Properties predicted by machine learning for materials that may not exist:

crystal  symmetry  case  theory  remark  result
amorphous Hf76Si14Mo6Ba4 oxide  -  -  ML-r²SCAN+rVV10  a learned potential made the glass  elastic modulus (E) 119 GPa
gittinsite (CaZrSi2O7)  -  -  ML-r²SCAN+rVV10  -  bulk modulus 151 GPa
Ca3Al2  Immm, #71  -  ML-r2SCAN  -  bulk modulus 33 GPa
Y3Ge3AsN8  P21, #4  -  ML-r2SCAN  -  estimated band gap 2.5 eV
Co13Si3  Pm-3m  (110) surface  an ML model of the study of adsorption in HSE06 (starting from r²SCAN's structures)  -  hybrid-DFT (HSE06) adsorption energy for *H -0.8 eV
A15 molybdenum  -  isolated Ga solute atom  ML-r2SCAN  -  E_sol relative to the pure solute element -0.4 eV
Rb3Y(PO4)2  P-3m1, #164  -  ML-r2SCAN  -  estimated band gap 5.6 eV
amorphous Zr53Ga29Si18 oxide  -  -  ML-r²SCAN+rVV10  a learned potential made the glass  gravimetric density 4.8 g/cm^3
LiZn2InSe4  I-42m, #121  -  ML-r²SCAN+rVV10  -  formation energy from the elements -0.9 eV/atom
amorphous Y37Se56Te7  -  -  ML-r²SCAN+rVV10  a learned potential made the glass  elastic modulus (E) 48 GPa
Na15TiNb3O17(110) surface  P-1, #2  -  ML-r2SCAN  -  surface energy 0.6 J/m^2
calcium pyrotantalate(010) surface  Cmcm, #63  -  ML-RPBE  -  adsorption energy of atomic hydrogen at the GGA-RPBE level 1.1 eV
melt-quenched amorphous (Al2O3)0.59(Y2O3)0.32(P2O5)0.09  -  -  ML-r²SCAN+rVV10  a learned potential made the glass  elastic modulus (E) 118 GPa
Cu3Y  Fm-3m, #225  migration of the Cu vacancy, path: the easiest  ML-r²SCAN on a learned potential's paths  -  migration energy 0.3 eV
amorphous Si60Hf27Mo13 oxynitride with 30% N  -  -  ML-r²SCAN with HSE06's shift  a learned potential made the glass; this method failed a lab check  estimated Eg (Tauc) 3.8 eV
Ti2WC3(021) surface  C2/m, #12  -  ML-r2SCAN  -  E_vac − EF 3.7 eV
Ba3Ga2As4(11-2) surface  C2/c, #15  -  an ML model of the study of adsorption in HSE06+D4 (starting from r²SCAN's structures)  -  adsorption energy E_ads of CO calculated using HSE06 with the D4 dispersion correction -0.4 eV
CaFeN4(212) surface  P-1, #2  -  ML-r2SCAN  -  E_vac − EF 3.5 eV
Mn2Cr4Co5SnAu14  R3m, #160  -  ML-r2SCAN  -  plasma frequency ωp 3.6 eV
ScPt3Ge  P4mm, #99  -  ML-r2SCAN  -  bulk modulus 178 GPa
melt-quenched amorphous Al0.54Si0.38Ti0.08O1.113N0.412  -  -  an ML model of a learned potential  -  specific mass 2.9 g/cm^3
amorphous Y52Nb30Al18 oxide  -  -  ML-r²SCAN with HSE06's shift  a learned potential made the glass; this method failed a lab check  estimated Eg (Tauc) 4.6 eV
melt-quenched amorphous Sr0.52Y0.3Si0.18O1.034N0.197  -  -  ML-r²SCAN with HSE06's shift  a learned potential made the glass; this method failed a lab check  estimated Eg (Tauc) 3.6 eV
Hg0.5625Cd0.4375Se/In0.1875Al0.8125Sb on InP(001)  -  -  ML-HSE06 + spin-orbit coupling  this method failed a lab check  VBO (Hg0.5625Cd0.4375Se − In0.1875Al0.8125Sb) -0.9 eV
P4/nmm BaZrN2(001) on P-421c Pd4S(001)  -  -  ML-r²SCAN+rVV10  this method failed a lab check  work of separation per unit area 2.1 J/m^2
cubic LaAlO3(110)/BaSiO3(001) interface  -  -  ML-r²SCAN+rVV10 with HSE06 band edges  -  VBO (LaAlO3 − BaSiO3) 0.7 eV
melt-quenched amorphous (SnO2)0.503(ZnO)0.208(SiO2)0.197(In2O3)0.093  -  -  ML-r²SCAN+rVV10  a learned potential made the glass  elastic modulus (E) 107 GPa
Tl2ZnS4  P21/m, #11  -  ML-r²SCAN+rVV10  -  electron effective mass 0.26 mₑ
YPd3(111) grown on Na2Te(111)  -  -  ML-r²SCAN+rVV10  this method failed a lab check  work of separation per unit area 0.8 J/m^2
La2Mg  I4/mmm  (103) surface  ML-r2SCAN  -  E_vac − EF 3.2 eV
CoSn(10-10) grown on Ba5Nb4O15(0001)  -  -  ML-r²SCAN+rVV10  this method failed a lab check  work of separation per unit area 0.9 J/m^2
LaPt2  Fd-3m, #227  Pt–La exchange defect, charge: 0  ML-r2SCAN  -  formation energy of a close antisite pair 3.8 eV